Estimated by a model fitted to DFT

Formula, Method, Remark, Work of separation [J/m^2]
P-3m1 TiSe2(0001)/P-3m1 SrMg2Bi2(10-11) junction, ML-predicted r²SCAN+rVV10, this method failed a lab check: work of separation, 0.53
P6/mmm LaGa2(0001) on Fm-3m ZrO2(111), ML-predicted r²SCAN+rVV10, this method failed a lab check: work of separation, 1.35